Surrogate-model predictions for possibly hypothetical materials (not simulated directly):

Calculations on potassium technetium oxide (KTcO$_4$) (P2$_1$/c, no. 14) with ML-r2SCAN yield a compressional wave velocity of 3.20 km/s.